Properties predicted by machine learning for materials that may not exist (not first-principles results):

* rhombohedral Fe₂₆Sc₃ in R3m, no. 160: ML-r2SCAN meta-GGA modulus of elasticity in shear 68 GPa
* rhombohedral Ni₁₄Mg₁₅O₃₂ in R32, no. 155: ML-r2SCAN+U modulus of elasticity in shear 107 GPa
* tetragonal GaSb₂Se in P4/mmm, no. 123: ML-GGA-PBEsol modulus of elasticity in shear 27 GPa
* monoclinic Al₃AgY₃ in C2/m, no. 12: ML-r2SCAN meta-GGA modulus of elasticity in shear 41 GPa
* AgZn2Al2 in R-3m: ML-r2SCAN meta-GGA modulus of elasticity in shear 36 GPa
* TlAg2InS4 in P21: ML-r2SCAN+rVV10 modulus of elasticity in shear 13 GPa
* HfMnSnGe in P-4m2: ML-r2SCAN meta-GGA modulus of elasticity in shear 48 GPa
* monoclinic TlSb in C2/m, no. 12: ML-r2SCAN meta-GGA modulus of elasticity in shear 9 GPa